Machine-learning estimates, not calculations

crystal	functional	work of separation (WoS) [J m-2]
monoclinic Ni3Sn4(100) covered by cubic Ca(110)	ML-estimated r2SCAN+rVV10	2.18
Cmcm Pd3S(001) on Pnma TiSi(110)	ML-estimated r2SCAN+rVV10	3.39